Approximate values from a learned model for real and hypothetical materials.

Formula  Symmetry  Theory  Static relative permittivity
Rb3CaGdZnF10  P21/m  ML-r2SCAN  8.4
CdGa2SiP4  Pmc21  ML-r2SCAN  11.6
H4Se3S3  Pnnm  ML-r2SCAN and r2SCAN+rVV10  6.7
RbCuMnSe2  I-4m2  ML-r2SCAN  9.8
LiScSiO4  Pc  ML-r2SCAN  9.7
BaTmCuS3  Cmcm  ML-PBEsol+U  14.8
ScSnNbO6  Pbca  ML-r2SCAN+U, with HSE06's ε∞  24.9
Sr3UO6 (tristrontium uranate)  R-3  ML-r2SCAN  10.3
MgTlTe3PS5  C2/m  ML-r2SCAN and r2SCAN+rVV10  22.6
C3H3CuMnO6  P213  ML-r2SCAN+U+rVV10 and HSE06  4.96
Mg3Ga2P4  Pbam  ML-B3LYP  19.5
Y2Ge3TeO8  P2/m  ML-r2SCANh  11.8